Learned estimates of DFT results for possibly hypothetical materials.

When the ZrO₂–NbPt interface, with 2 interfacial O atoms per nm² is calculated with ML-r2SCAN (remark: a learned potential made the glass; this method failed a lab check), the effective work function is 4.13 eV.
When crystalline WAu on amorphous Al2O3 is calculated with ML-r2SCAN (remark: a learned potential made the glass; this method failed a lab check), the effective work function is 4.70 eV.
When the ZrO₂–crystalline Ta₃HfC₄ interface, with 7 interfacial O atoms per nm² is calculated with ML-r2SCAN (remark: a learned potential made the glass; this method failed a lab check), the effective work function is 3.72 eV.
We ran ML-r2SCAN on CrTc on amorphous Al2O3 (remark: a learned potential made the glass; this method failed a lab check) and found that its effective work function is 4.15 eV.
When the Al₂O₃–Ta₃Hf interface is calculated with ML-r2SCAN (remark: a learned potential made the glass; this method failed a lab check), the effective work function is 3.74 eV.
When the HfO₂–Au₃Ag interface, with 7 interfacial O atoms per nm² is calculated with ML-r2SCAN (remark: a learned potential made the glass; this method failed a lab check), the effective work function is 6.28 eV.
We ran ML-r2SCAN on the HfO₂–Mo₃Ti interface (remark: a learned potential made the glass; this method failed a lab check) and found that its effective work function is 3.78 eV.
When the Al₂O₃–crystalline Zr₃Hf interface, with 7 interfacial O atoms per nm² is calculated with ML-r2SCAN (remark: a learned potential made the glass; this method failed a lab check), the effective work function is 3.44 eV.
When the Al₂O₃–crystalline NbZrN₂ interface is calculated with ML-r2SCAN (remark: a learned potential made the glass; this method failed a lab check), the effective work function is 4.08 eV.
When the ZrO₂–SbMn interface is calculated with ML-r2SCAN (remark: a learned potential made the glass; this method failed a lab check), the effective work function is 4.61 eV.
We ran ML-r2SCAN on the Al₂O₃–Hf₃Ta interface (remark: a learned potential made the glass; this method failed a lab check) and found that its effective work function is 3.66 eV.
We ran ML-r2SCAN on the HfO₂–La₃Pd interface, with 4.5 interfacial O atoms per nm² (remark: a learned potential made the glass; this method failed a lab check) and found that its effective work function is 3.32 eV.
We ran ML-r2SCAN on the SiO₂–Ru₃Ta interface (remark: a learned potential made the glass; this method failed a lab check) and found that its effective work function is 4.23 eV.
When crystalline W3Ti on amorphous SiO2 is calculated with ML-r2SCAN (remark: a learned potential made the glass; this method failed a lab check), the effective work function is 4.19 eV.
When crystalline VWC2 on amorphous ZrO2 with 2 O/nm² between them is calculated with ML-r2SCAN (remark: a learned potential made the glass; this method failed a lab check), the effective work function is 4.84 eV.
We ran ML-r2SCAN on Ir3Re on amorphous Al2O3 (remark: a learned potential made the glass; this method failed a lab check) and found that its effective work function is 4.88 eV.
When Re3Lu on amorphous SiO2 is calculated with ML-r2SCAN (remark: a learned potential made the glass; this method failed a lab check), the effective work function is 3.49 eV.
We ran ML-r2SCAN on the ZrO₂–largely disordered Al₃Ca interface, with 4.5 interfacial O atoms per nm² (remark: a learned potential made the glass; this method failed a lab check) and found that its effective work function is 3.49 eV.
We ran ML-r2SCAN on crystalline Zr3ZnN4 on amorphous Al2O3 (remark: a learned potential made the glass; this method failed a lab check) and found that its effective work function is 3.45 eV.
We ran ML-r2SCAN on the ZrO₂–crystalline Zr₃TiC₄ interface (remark: a learned potential made the glass; this method failed a lab check) and found that its effective work function is 4.32 eV.
We ran ML-r2SCAN on crystalline Ni3W on amorphous SiO2 (remark: a learned potential made the glass; this method failed a lab check) and found that its effective work function is 4.45 eV.
We ran ML-r2SCAN on the ZrO₂–crystalline Ti₃HfN₄ interface (remark: a learned potential made the glass; this method failed a lab check) and found that its effective work function is 3.60 eV.
We ran ML-r2SCAN on the HfSiO₄–crystalline Mo₃AlC₄ interface, with 2 interfacial O atoms per nm² (remark: a learned potential made the glass; this method failed a lab check) and found that its effective work function is 4.24 eV.
When the Al₂O₃–crystalline Mo₃TiN₄ interface is calculated with ML-r2SCAN (remark: a learned potential made the glass; this method failed a lab check), the effective work function is 3.62 eV.